Predictions of a model fitted to DFT for real and hypothetical materials (not simulated directly).

compound  method  remark  band offset CBM(second layer) − CBM(first layer) [eV]
β-(Al0.375Ga0.625)2O3/β-Al0.75In0.25GaO3 heterojunction on a (010) β-Al0.5Ga1.5O3 substrate  an ML model of a dielectric-dependent hybrid + spin-orbit coupling  this method failed a lab check  -0.3
CaSnO3/La0.5Y0.5Al0.75Lu0.25O3 heterojunction on a (001) La0.5Y0.5ScO3 substrate  an ML model of a dielectric-dependent hybrid + spin-orbit coupling  this method failed a lab check  2.9